Estimates, from a fitted model

# ML-estimated bulk modulus B [GPa]; ML-estimated volume per atom [Å³]; ML-estimated enthalpy of formation [eV/atom]
BaAlH₅ (barium aluminum hydride) | 35, 12.1, -0.39
Sr₀.₀₆Ca₀.₉₄CO₃ [Pnma] | 69, 11.9, -2.53
SiCrS3 | 40, 19.2, -0.86
CrTa0.25V0.75O4 | 100, 11.7, -2.48
Ni₀.₄Ru₀.₆ intermetallic | 260, 12.6, 0.05
PbBiO2H | 37, 17.1, -0.96
HfAu₂O₅ (hafnium gold oxide) | 160, 12.4, -1.44
Fe₂B₀.₇₅Ni₀.₂₅ [I4/mcm] | 200, 9.8, -0.19
CrI (chromium iodide) | 24, 28, -0.38
EuMg₀.₅₉Tl₁.₄₁ intermetallic | 35, 29, -0.43
Gd₃Ag₂Si₇ (gadolinium silver silicide) [R-3m] | 90, 19.2, -0.49
InV₄Se₈ (indium vanadium selenide) | 79, 21, -0.83
LaGa₀.₇₇Ni₀.₂₃O₃ (lanthanum gallium nickel oxide) | 170, 12.0, -2.95
Bi₂Pb₂O₇ (bismuth lead oxide) | 130, 14.5, -1.11
CeSmScO₅ (cerium samarium scandium oxide) | 140, 13.7, -3.79
VSb₅O₁₀ | 36, 15.3, -1.65
Sr₂Ni₁₂P₇ (strontium nickel phosphide) | 150, 13.3, -0.72
CaCl₂O₆ | 25, 14.9, -0.84
SrPdCl₆ (strontium palladium chloride) | 25, 25, -1.41
YB0.9Bi0.1O3 | 150, 11.6, -3.29
MgTaFe₂ intermetallic | 160, 14.3, -0.06
Al₂.₀₁SiO₁.₃F₄.₇H₀.₄₃ | 63, 12.0, -3.25
YbY₄ intermetallic | 33, 35, -0.02
Sr₁₀BeFe₆C₂O₂₄ | 110, 13.3, -2.56